Crystal; Space group; Theory; Remark; Predicted band gap [eV]
PH4TlCa2F6; #7; ML-HSE06; -; 5.26
C24H22ClNO3; #1; ML-HSE06; -; 3.80
C34H30Cl4O2; #2; ML-HSE06; -; 2.95
Cs2TlCrCl6; #225; ML-HSE06; -; 3.34
Cu2MgSiSe3S; Cm; ML-HSE06; -; 2.26
Rb2AgSnCl6; #87; ML-HSE06; -; 0.00
Re2BrCl7; P2/c; ML-HSE06; -; 2.30
Ni2Pt; #42; ML-HSE06; -; 0.00
HfVO4; #13; ML-HSEsol; -; 2.75
BaBeCdSb2; #62; ML-HSE06+D3; -; 0.53
BaCa3Mg6Bi16; P-6; ML-HSE06; -; 0.00
Ba3Ra6La6Al6Re4O35; #71; ML-HSE06; -; 2.20
Sc2TiSnO6; #73; ML-HSE06; -; 2.40
P4N3Cl11; #146; ML-DD-RSH-CAM with spin-orbit coupling; -; 6.53
RaCuDy4O8; #26; ML-DD-r2SCANH; 4f levels left out; 4.11
RaCaSiSe4; #186; an ML model of an optimally tuned hybrid with spin-orbit coupling; -; 3.67
HgZnTe2; P-1; ML-HSE06; -; 1.23
CuAl5Te8; #216; ML-G0W0 with spin-orbit coupling; -; 0.97
FrSnCl3; #221; ML-HSE06; -; 1.26
AlNbO4; #12; ML-evGW0; -; 6.14
Gd2MoO6; #19; ML-GW (G₀W₀@r2SCAN); -; 4.58
TiThO4; I41/amd; ML-HSE06; -; 5.37
Rb2CeSrS4; #10; ML-HSE06; -; 2.17
P10H11FO2; P21; ML-HSE06; -; 4.00
Tutton salt Rb2Mg(SeO4)2·6H2O; -; ML-HSE06; -; 6.21
BaLaAgGe3; #63; ML-HSE06; -; 0.00
CaNi2In2; #12; ML-HSE06; -; 0.00
Sr3Ga2As4; #12; ML-HSE06; -; 0.04
Sr6Y2Al4O15; #5; ML-HSE06; -; 5.76
Pd8ScBi15O40; #1; ML-HSE06+D3; -; 2.00
MnP3O9; #2; ML-HSE06; -; 3.39
Cu3PSe3S; #8; ML-HSE06; -; 1.13